Approximate values from a learned model for materials that may not exist (not simulated directly).

a-Ta₀.₇Dy₀.₃O₂.₂ on top of Si by ML-r2SCAN with hybrid band edges (remark: a learned potential made the glass; this method failed a lab check; 4f levels left out) => conduction-band offset ΔEc (insulator relative to the semiconductor) 0.91 eV